Surrogate-model predictions for known or invented materials:

## amorphous Hf35Ta36Zr29 oxide
ML-r²SCAN+rVV10 results
remark: a learned potential made the glass
density: 7.78 g/cm³